Values estimated by a neural network for materials that may not exist (not simulated directly):

We ran ML-r2SCAN on ZrCrBa (Immm, #71) and found that its formation enthalpy is 0.25 eV/atom.
When the AgNbO3/LaLuO3 interface on a (001) PbZr0.5Hf0.5O3 substrate is calculated with an ML model of a dielectric-dependent hybrid+SOC (remark: this method failed a lab check), the valence band offset Ev(AgNbO3) − Ev(LaLuO3) is 0.49 eV.